Predictions of a model fitted to DFT for known or invented materials

LiNaICl6 in P-31c, No. 163 by ML-r²SCAN+rVV10 shifted to the HSE06 gap -> birefringence at 589 nm 0.28
Zn3Ag8Ge3Au2 in Pmm2, No. 25 by ML-r²SCAN -> bare intraband plasma frequency ħω_p 5.72 eV
RhPtInSb in Pmma by ML-r²SCAN+rVV10 -> ε2^inter(5 eV) 9.2
scandium yttrium selenide (ScYSe3) in Pnma, No. 62 by ML-r²SCAN+rVV10 -> E_CB2 − E_CB1 0.04 eV
Ca-Ni-Cu compound Ca3Ni3Cu in Cmcm, No. 63 by ML-r²SCAN -> ε2^inter(5 eV) 3.50
Th3PuN6 in P-1 by ML-r²SCAN -> E_CB2 − E_CB1 0.21 eV
V-Ni-Ir compound V5NiIr4 in P4/mmm, No. 123 by ML-r²SCAN -> 44 component of the elastic stiffness tensor in Voigt notation 142.6 GPa
Ti3Nb17Al10Mo18 in Pm by ML-r²SCAN -> volume-specific absorption cross-section σ_abs/V of a small sphere in H₂O (400–700 nm) 10.3 μm²/μm³
Sn21O20H14I16 in R32, No. 155 by ML-r²SCAN -> estimated minimum direct band gap 2.58 eV
ZrOsV in Amm2 by ML-r²SCAN -> density of states at the Fermi level 0.76 per eV per atom
Zn-Rh-Sn compound Zn6Rh2Sn in C2/m, No. 12 by ML-r²SCAN -> R(450 nm) 51.4 %
Cs2HgBr4 in I4/mmm, neutral Hg vacancy, Hg-rich by ML-r²SCAN -> formation energy before geometry optimization 3.23 eV